Learned estimates of DFT results.

[ML-r²SCAN with HSE06 band edges] BaSnO3 (Pm-3m), Dy on Ba's site, in the growth that favours it most (remark: further charges may be stable): defect formation enthalpy with the Fermi energy at midgap = -0.17 eV
[ML-r²SCAN with HSE06 band edges] Sr₂P₂TeO₉ (No. 2), oxygen vacancy (V_O), in the growth environment that most promotes this defect (remark: further charges may be stable): defect formation enthalpy with the Fermi energy at midgap = 2.32 eV
[ML-r²SCAN with HSE06 band edges] α-SrAl₂O₄, gadolinium substituting for strontium (Gd_Sr), in the growth environment that most promotes this defect (remark: further charges may be stable): defect formation enthalpy with the Fermi energy at midgap = -1.00 eV
[ML-r²SCAN with HSE06 band edges] radium zirconium oxide Ra₆ZrO₈ (No. 225), zirconium antisite on the radium site (Zr_Ra), in the growth environment that most promotes this defect (remark: further charges may be stable): defect formation enthalpy with the Fermi energy at midgap = -1.43 eV